At the ML-r2SCAN with HSE06's shift level, amorphous B2O3–Lu2O3–TiO2 (67.9 mol% B2O3, 10.7 mol% Lu2O3, 21.4 mol% TiO2) (remark: a learned potential made the glass; this method failed a lab check) shows a predicted Tauc optical gap of 4.61 eV.